formula & symmetry & system & theory & result \\
\hline
AgAuSc₂O₄ & #57 & - & ML-r²SCAN+rVV10 and r²SCAN & electron polaron coupling constant α 1.26 \\
CaMgNiMoO6 & F-43m & - & ML-r²SCAN+U & longitudinal sound velocity 7.30 km s⁻¹ \\
GdPd5 & Cmmm & - & ML-r2SCAN & electrical resistivity times electron MFP 14.4 ×10⁻¹⁶ Ω m² \\
Zr₃ScTi₁₇Rh₃ & #1 & - & ML-r2SCAN & lowest volume plasmon energy Ep 12.3 eV \\
Ca2NiZrS6 & P21/c & - & ML-r²SCAN+U & d ln M/d ln V 0.93 \\
Sr4Bi2In & I-42d & - & ML-r²SCAN+rVV10 & wavelength of the reflectance dip 554 nm \\
La₅O₆ & #12 & - & ML-r2SCAN & imaginary part of the interband dielectric function at 5 eV 1.63 \\
Ba₂IrB₂O₇ & #113 & temp. 300 K & ML-r2SCAN & thermal diffusivity due to phonons 1.53 mm²/s \\